Neural-network predictions (not first-principles results):

| Compound | Space group | Functional | Hole effective mass mh* [m₀] |
|---|---|---|---|
| CsKCdO2 | C2/m, no. 12 | ML-DFT-r2SCAN | 5.1 |
| C10H16Cu3N10Sr | P-1, no. 2 | ML-r2SCAN+rVV10 | 8.4 |